At the ML-r²SCAN level, AlSi in P-1 shows a shear modulus of 43.9 GPa. According to ML-r²SCAN, Mn2Nb5Ge10Ru3 in I-42m has a shear modulus of 83 GPa.